BeAg₂GeS₄ (I-4) by ML-r2SCAN => ε_elec from r2SCAN 6.44
ZnSbF₅ (P-1) by ML-HSE06 => high-frequency dielectric constant 2.56